Task: estimate the ML-RPBE result for the (1 0 0) PrAlO3 surface in Pnma.
Answer: ΔE_ads(OH) at the RPBE level 0.97 eV

Task: estimate the ML-r²SCAN result for the (1 1 1) SrNdCoSi surface in P4/nmm.
Answer: Cl adsorption energy (r2SCAN) -2.98 eV

Q: What does an ML model of the study of adsorption in HSE06 (starting from r²SCAN+rVV10's structures) give for the (001) surface of SmNbTe in P4/nmm?
A: The ΔE_O* (HSE06) is -0.45 eV.

Task: estimate the ML model of the study of adsorption in HSE06 (starting from r²SCAN+rVV10's structures) result for the (001) surface of Sr6RhSn in Pmm2.
Answer: ΔE_H* (HSE06) -0.73 eV

Q: What does ML-r²SCAN give for the (1 -1 0) Ta49Si15 surface in P1?
A: The r2SCAN E_ad(NH3) is -1.42 eV.

Q: What does ML-BEEF-vdW, on RPBE's structures give for the (20-21) CoAs surface in P6_3/mmc?
A: The Cl adsorption energy (BEEF-vdW) is -0.65 eV.

Task: estimate the ML-RPBE result for the (1 0 0) SrCuGa surface in P2_13.
Answer: RPBE ΔE_ads(*H) -0.35 eV

Q: What does ML-RPBE give for the (1 0 -1) In2B3 surface in P2_1/c?
A: The ΔE_ads(COOH) at the RPBE level is -0.51 eV.

Task: estimate the ML-r²SCAN result for the (1 0 1) Ru2MgSi surface in I4/mcm.
Answer: r2SCAN E_ad(H2O) -0.79 eV

Task: estimate the ML-RPBE result for the (10-11) Ta3C2S2 surface in P-3m1.
Answer: ΔE_ads(OH) at the RPBE level -0.73 eV

Q: What does ML-RPBE give for the (0 1 0) Cu7HfTaO4N5 surface in Cc?
A: The RPBE ΔE_ads(*N) is 1.59 eV.

Q: What does an ML model of the study of adsorption in HSE06 (starting from r²SCAN's structures) give for the (11-20) surface of Cu3Ga3Al in P3m1?
A: The E_ads of CO (HSE06) is -0.60 eV.

Task: estimate the ML model of the study of adsorption in HSE06 (starting from r²SCAN's structures) result for the (1 0 1) ordered Cd0.25Zn0.75 surface in Pm.
Answer: ΔE_H* (HSE06) 0.38 eV

Q: What does ML-r²SCAN give for the (010) surface of SrBi3 in Imm2?
A: The Cl adsorption energy (r2SCAN) is -1.46 eV.

Q: What does ML-RPBE give for the (1 1 0) CuMnTe2 surface in I-42d?
A: The RPBE ΔE_ads(*S) is 0.32 eV.

Task: estimate the ML-r²SCAN result for the (01-15) Fe3N2(N2)3 surface in R-3m.
Answer: H adsorption energy (r2SCAN) -0.43 eV

Task: estimate the ML-RPBE result for the (1 1 1) Zr4Rh2N surface in Fd-3m.
Answer: RPBE ΔE_ads(*O) -2.73 eV

Q: What does ML-RPBE give for the (2 1 1) SrMg4Cu2 surface in P4_2/mnm?
A: The RPBE ΔE_ads(*O) is -1.93 eV.

Q: What does an ML model of the study of adsorption in HSE06+D4 (starting from r²SCAN's structures) give for the (0 1 0) Ir2SnP surface in P2_1/c?
A: The energy of adsorption of CO from the D4-corrected HSE06 hybrid functional is -1.85 eV.

Task: estimate the ML-r²SCAN result for the (01-12) Ti2In2C surface in R-3m.
Answer: O adsorption energy (r2SCAN) -1.73 eV

Task: estimate the ML-BEEF-vdW, on RPBE's structures result for the (1 1 1) anti-bixbyite Mg3N2 surface.
Answer: BEEF-vdW-computed energy of adsorption for CO -1.22 eV

Task: estimate the ML-RPBE result for the (3 0 2) Sc7Si3 surface in Pnma.
Answer: RPBE ΔE_ads(*N) -3.10 eV

Q: What does ML-r²SCAN give for the (11-21) ZrAgIn surface in P-62m?
A: The r2SCAN E_ad(NH3) is -1.31 eV.

Task: estimate the ML-RPBE result for the (1 1 1) InFeGa2 surface in P4/mmm.
Answer: ΔE_ads(CO) at the RPBE level -1.10 eV